Values estimated by a neural network for known or invented materials (not first-principles results):

tetragonal Ca3 Hf3 Sr1 Th3 Tl9 in P4/mmm by ML-r²SCAN -> solar absorptance of an opaque sample 39.2 %
cubic Ca6PtSc2S (calcium platinum scandium sulfide) in Fm-3m by ML-r²SCAN -> solar absorptance of an opaque sample 44.7 %
Al3Zn4 in I4/mmm by ML-r²SCAN -> solar absorptance of an opaque sample 11.8 %
Ba3YCo2Si8Ir6 in P3m1 by ML-r²SCAN -> solar absorptance of an opaque sample 49.4 %
Sc2GeSe in Cmcm by ML-r²SCAN -> solar absorptance of an opaque sample 55.6 %
Er5Ni2In4 in Pbam by ML-r²SCAN -> solar absorptance of an opaque sample 43.2 %
hexagonal Au1 Hf4 N2 Si1 in P-6m2 by ML-r²SCAN -> solar absorptance of an opaque sample 40.0 %
tetragonal BaCa6La2Pb6 intermetallic in P4/nmm by ML-r²SCAN -> solar absorptance of an opaque sample 52.9 %